Estimated by a model fitted to DFT

{"formula": "Rh(111) deposited on MoC(101̄1)", "xc": "estimated r²SCAN+rVV10", "remark": "this method has passed no lab check, and failed one on pairs that react", "ideal work of separation (W_sep) [J m⁻²]": 4.59}
{"formula": "Pbcn Rh2O3(100) on I-42m Cu2ZnGeS4(110)", "xc": "estimated r²SCAN+rVV10", "separation work [J m⁻²]": 0.96}
{"formula": "Ba(110) deposited on HfGeO₄(112)", "xc": "estimated r²SCAN+rVV10", "remark": "this method failed a lab check: a work of adhesion's change between two substrates", "ideal work of separation (W_sep) [J m⁻²]": 2.39}
{"formula": "AlTaO₄(010) [Pbcn] with an Y₂Si₂O₇(010) [C2/m] overlayer", "xc": "estimated r²SCAN+rVV10", "separation work [J m⁻²]": 1.82}